Estimates, from a fitted model

For each compound: ML-estimated band gap [eV]; ML-estimated volume per atom V₀ [Å³ per atom]; ML-estimated Young's modulus [GPa]; ML-estimated total thermal conductivity [W/(m K)]
Na0.5Sn0.2Ge0.8Pb1.75S4 is 1.96, 24.8, 40.1, 0.56
Bi$_{0.99}$Sb$_{0.01}$MnVO$_{5}$ is 1.81, 14.01, 76, 1.73
EuCdSiSe$_{4}$ is 2.42, 26.7, 48.4, 1.08
In$_{1.99}$Sn$_{0.01}$O$_{3}$ is 3.32, 12.82, 175, 11.1
NaPS3 is 2.83, 23.3, 22.2, 1.56
CsAg$_{5}$S$_{3}$ is 1.26, 23.0, 34.3, 0.228
Ta$_{2}$V$_{2}$CuO$_{11}$ is 1.81, 13.24, 118, 2.57
Cu$_{2}$Sn$_{0.2}$Si$_{0.8}$S$_{3}$ is 1.96, 18.29, 84, 1.44
Li$_{0.11}$Ag$_{0.89}$GaSe$_{2}$ is 1.86, 24.1, 47.0, 0.73
LaTl2SbPS7 is 2.20, 25.9, 35.5, 0.50
Rb$_{1.3}$K$_{0.7}$HgO$_{2}$ is 3.04, 23.5, 31.8, 1.36
Al$_{0.15}$V$_{1.85}$CrO$_{6}$ is 2.41, 13.21, 105, 4.07
EuO$_{2}$ is 2.31, 13.14, 156, 5.4
In0.29Ga0.71N is 2.35, 12.51, 228, 32.1
Y$_{2}$TiO$_{5}$ is 4.01, 13.71, 184, 4.87
NbAuS$_{4}$ is 1.18, 21.2, 51, 4.06
La3YO6 (P21212) is 5.19, 17.04, 134, 3.20
Cu$_{3}$AsSe$_{1.1}$S$_{2.9}$ is 1.10, 19.14, 78, 2.10
Nb6VAs3O25 is 3.16, 13.52, 133, 2.51
CuI$_{2}$ is 1.48, 32.1, 22.9, 1.48
DySeO$_{4}$F is 5.24, 14.62, 82, 2.53
AgGaGeTe$_{4}$ is 0.85, 30.0, 43.0, 1.06
Zn$_{2.55}$Ni$_{0.45}$N$_{2}$ is 1.92, 11.79, 159, 10.6
Sr$_{8}$Zr$_{4}$Se$_{15}$ is 1.33, 28.4, 63, 0.94
NaO$_{6}$Se$_{2}$ (R$\bar{3}$m, no. 166) is 4.08, 14.22, 42.8, 2.43
BiSiSe$_{3}$ is 0.74, 26.8, 40.8, 1.04
BiSe$_{0.5}$S$_{0.5}$I is 1.36, 30.9, 29.8, 0.58
Co$_{0.95}$Fe$_{0.05}$Cl$_{2}$O$_{6}$ is 4.06, 14.19, 32.2, 2.25
Ca$_{2}$SeO is 4.15, 19.91, 94, 6.2
K2EuGeS4 is 2.44, 26.7, 37.2, 1.32
Ba$_{2.75}$Dy$_{2}$Sr$_{0.25}$P$_{4}$O$_{16}$ is 7.00, 13.94, 101, 1.63
Er$_{2}$InGeTe$_{3}$S$_{2}$ is 1.06, 27.0, 55, 0.74